Surrogate-model predictions for known or invented materials:

compound	space group	method	DOS at the Fermi level [per eV per atom]
orthorhombic Bi1 Cu8 Ir2 O1	Pmma	ML-r²SCAN	0.369
rhombohedral Cu1 Hf2 Pd1	R3	ML-r²SCAN	0.73
monoclinic In2 Ru1 Y2	C2/m	ML-r²SCAN	0.595
tetragonal Cu5 Ge2 Mg1	P4/mmm	ML-r²SCAN	0.226
tetragonal In3 Ni4 Zr1	P4/mmm	ML-r²SCAN	0.515
orthorhombic B2 Be1 P2 V4	Cmce	ML-r²SCAN	0.434
Al5Ru4Zn	P4/mmm	ML-r²SCAN	0.514
Pd2Zn3In	P6/mmm	ML-r²SCAN	0.353
Hf2AuP2	Cmmm	ML-r²SCAN	0.359
Hf2Ti9B4N7	R-3m	ML-r²SCAN	0.333
hexagonal C2 Ni2 S1 Sr2 Zn1	P-6m2	ML-r²SCAN	0.372
tetragonal Ge4 Ta2 Y1	I4/mmm	ML-r²SCAN	0.325
trigonal Ba4 Na4 Ru12 Sr1 W3	P-3m1	ML-r²SCAN	0.624
Sr3Cu2AgO9	P-3m1	ML-r²SCAN+U	0.462
tetragonal Al3 Au2 Ir4 N3	P4/mmm	ML-r²SCAN	0.309
rhombohedral Ga6 Mn1 Ni1	R-3m	ML-r²SCAN	0.297
orthorhombic Ag3 Cs2	Immm	ML-r²SCAN	0.295
Hf2TiAu	P4/mmm	ML-r²SCAN	0.75
tetragonal Ca1 Cd12 In1 La3 Zn6	I4/mmm	ML-r²SCAN	0.360
cubic Pd6 Te1 Y12	Im-3	ML-r²SCAN	0.80
Y2Ni5Ir4	C2/m	ML-r²SCAN	0.84
Mg2Ag3Au2	C2/m	ML-r²SCAN	0.266
Mg15ScAlFeMo4	P-1	ML-r²SCAN	0.506
monoclinic Al11 Ca1 Pd1	C2/m	ML-r²SCAN	0.366